CoAl on c-BN(110)
functional: ML-r2SCAN
γ_int: 3.76 J m⁻²

CdSe(000-1) with a VN overlayer
functional: ML-r2SCAN
γ_int: 0.47 J m⁻²